# Properties predicted by machine learning for known or invented materials (not first-principles results)

Calculations on SrOs(NO<sub>4</sub>)<sub>2</sub> (C2/m, no. 12) with ML-r2SCAN meta-GGA yield a cohesive energy of 4.67 eV/atom.
Calculations on Fe3IrAs2 (Pmc21) with ML-r2SCAN meta-GGA yield a cohesive energy of 4.48 eV/atom.
With ML-r²SCAN+rVV10, we obtain for La<sub>4</sub>Zn<sub>2</sub>O (I4/mmm, no. 139) a cohesive energy of 4.31 eV/atom.
Calculations on HfGa<sub>2</sub>Fe<sub>3</sub>Si<sub>3</sub> (I-4, no. 82) with ML-r2SCAN meta-GGA yield a cohesive energy of 4.66 eV/atom.
Calculations on Y<sub>3</sub>FeCoO<sub>7</sub> (P6<sub>3</sub>, no. 173) with ML-r2SCAN meta-GGA yield a cohesive energy of 6.33 eV/atom.
With ML-r²SCAN+rVV10, we obtain for CaAgSb (P-62m, no. 189) a cohesive energy of 3.51 eV/atom.
With ML-r2SCAN meta-GGA, we obtain for Hf<sub>3</sub>Pt<sub>4</sub>Sn<sub>4</sub> (Immm, no. 71) a cohesive energy of 5.60 eV/atom.
Calculations on Ta<sub>5</sub>Ni<sub>4</sub>As<sub>4</sub> (I4/m, no. 87) with ML-r2SCAN meta-GGA yield a cohesive energy of 5.88 eV/atom.
With ML-r2SCAN meta-GGA, we obtain for Rb<sub>2</sub>CuF<sub>5</sub> (P4/mmm, no. 123) a cohesive energy of 3.63 eV/atom.
Calculations on MgAl2Si2O8 (Cmce) with ML-r2SCAN meta-GGA yield a cohesive energy of 6.30 eV/atom.
With ML-r2SCAN meta-GGA, we obtain for Zr<sub>3</sub>Sn<sub>2</sub> (I-42m, no. 121) a cohesive energy of 5.28 eV/atom.
Calculations on Na3SnGe2P3 (Cm) with ML-r2SCAN meta-GGA yield a cohesive energy of 3.06 eV/atom.